# Machine-learning estimates

Compound  Symmetry  Functional  Plasma frequency [eV]
Mn8Ge7MoRu14Pt6  C2/m, No. 12  ML-r²SCAN  2.49
Pd6PtHf  Fm-3m, No. 225  ML-r²SCAN  4.57
LaTiGa3Ir  Pm, No. 6  ML-r²SCAN  2.80
V2RhPt5  Amm2, No. 38  ML-r²SCAN  3.39